- HfZrO4(001) (P21) [ferroelectric hafnia (100)] with a KCl(100) (Fm-3m) overlayer: ML-r2SCAN+rVV10 with HSE06 band edges valence band lineup (KCl measured from HfZrO4) -0.1 eV